Estimates from a network trained on simulations for materials that may not exist (not simulated directly).

Au(110)/1L-ZrSe2 contact
functional: ML-r²SCAN+rVV10
work per unit area to rigidly separate the interface: 0.82 J/m²

TaN(110)/1L-arsenene contact
functional: ML-r²SCAN+rVV10
work per unit area to rigidly separate the interface: 3.05 J/m²

monolayer MoS2 on graphite
functional: ML-r²SCAN+rVV10
work per unit area to rigidly separate the interface: 0.34 J/m²

monolayer MoSSe (Se side down) on Cu3Au(111)
functional: ML-r²SCAN+rVV10
work per unit area to rigidly separate the interface: 0.75 J/m²

ZrSiTe/1L-ZrSe2 contact
functional: ML-r²SCAN+rVV10
work per unit area to rigidly separate the interface: 0.27 J/m²

Nb(110)/1L-PtTe2 contact
functional: ML-r²SCAN+rVV10
work per unit area to rigidly separate the interface: 2.02 J/m²

Ta2Se/1L-GaSe contact
functional: ML-r²SCAN+rVV10
work per unit area to rigidly separate the interface: 0.28 J/m²

monolayer MoSSe (S side down) on RuAl(110)
functional: ML-r²SCAN+rVV10
work per unit area to rigidly separate the interface: 1.64 J/m²

1T-TaS2/1L-α-In2Se3 (octahedral In down) contact
functional: ML-r²SCAN+rVV10
work per unit area to rigidly separate the interface: 0.26 J/m²

In(001)/1L-PbI2 contact
functional: ML-r²SCAN+rVV10
work per unit area to rigidly separate the interface: 0.24 J/m²

Ir(111)/1L-PtS2 contact
functional: ML-r²SCAN+rVV10
work per unit area to rigidly separate the interface: 1.78 J/m²

Td-MoTe2/1L-BiOBr contact
functional: ML-r²SCAN+rVV10
work per unit area to rigidly separate the interface: 0.21 J/m²